ML-DFT-r2SCAN predicts that ZnO–GeO₂–WO₃ glass (50 mol% ZnO, 28 mol% GeO₂, 22 mol% WO₃) (remark: a learned potential made the glass) has an εs of 10.8.